Rough figures, taken from calculations and perturbed at random.

Estimated migration barrier (in all three dimensions) for interstitial N (N$_{\mathrm{i}}$) diffusion in bixbyite Y$_{2}$O$_{3}$ (q = -3) (remark: In r2SCAN a form with the displaced host atom further from the guest, or the host further rearranged, lies up to 0.3 eV below the lowest compact form) (approximate r2SCAN): 2.43 eV.
We report the approximate HSE06 migration barrier (in all three dimensions) for interstitial Ta (Ta$_{\mathrm{i}}$) diffusion in diamond-cubic Ge (q = +2, unpaired electrons: 3) as 1.8 eV.
The approximate HSE06 prediction for the migration barrier (in all three dimensions) of Zr migration by the interstitial mechanism in C (Fd-3m, diamond-cubic, charge 0) (remark: r2SCAN's barrier changed by +0.37 eV from the smaller supercell to the larger, so it may not be converged in the cell's size) is 3.30 eV.
Turning to interstitial Au (Au$_{\mathrm{i}}$) diffusion in hexagonal BN (q = +1), the approximate HSE06 migration barrier (within the (0 0 1) plane) amounts to 0.13 eV.
The entry for interstitial vanadium diffusion in ordered zincblende Si$_{0.5}$Ge$_{0.5}$ (q = 0, unpaired electrons: 1) (remark: If the spin changes on the way, to 5 unpaired electrons, the barrier in r2SCAN could be as low as 0.89 eV; If the spin changes on the way, to 5 unpaired electrons, the barrier in HSE06 could be as low as 0.68 eV; If the spin changes on the way, to 3 unpaired electrons, the barrier in r2SCAN could be as low as 1.07 eV; If the spin changes on the way, to 3 unpaired electrons, the barrier in HSE06 could be as low as 0.86 eV) records the approximate r2SCAN migration barrier (in all three dimensions) as 1.2 eV.
The short answer is that the approximate r2SCAN migration barrier (in all three dimensions) for Zr migration by the interstitial mechanism in LiTaO3 (R3c, rhombohedral, charge +4) (remark: The r2SCAN search in the smaller supercell gave a path whose top lies 0.2 eV above this path's highest saddle in that same cell; In r2SCAN the search met a form with two or more host atoms on other elements' sites, 1.7 eV under the path's top) is 3.98 eV.
With approximate r2SCAN, the migration barrier (along [0 1 0]) for V$_{\mathrm{O}}$-mediated C$_{\mathrm{O}}$ diffusion in θ-Al$_{2}$O$_{3}$ (q = 0) (remark: r2SCAN's barrier changed by +0.39 eV from the smaller supercell to the larger, so it may not be converged in the cell's size) is 3.8 eV.
Approximate r2SCAN | S migration by the interstitial mechanism in SiC (F-43m, 3C, charge +2) | migration barrier (in all three dimensions) | 2.70 eV
The approximate r2SCAN number for the migration barrier (in all three dimensions) of interstitial Na (Na$_{\mathrm{i}}$) diffusion in rocksalt MgO (q = +1) is about 0.54 eV.
When interstitial Sb (Sb$_{\mathrm{i}}$) diffusion in 4H-SiC (q = +3) is treated with approximate r2SCAN, the migration barrier (within the (0 0 1) plane) is 3.65 eV.
For V$_{\mathrm{N}}$-mediated F$_{\mathrm{N}}$ diffusion in rocksalt ZrN, the approximate r2SCAN migration barrier (in all three dimensions) is 2.5 eV.
